Properties predicted by machine learning for materials that may not exist (not simulated directly)

With ML-DFT (r2SCAN), we obtain for orthorhombic La2Au4Si5 (lanthanum gold silicide) (space group Fmmm) an E_form of -0.51 eV atom⁻¹.

Calculations on the (001) surface of SmCoSn2 (space group Cmcm) with ML-DFT (r2SCAN) yield a work function Φ of 4.14 eV.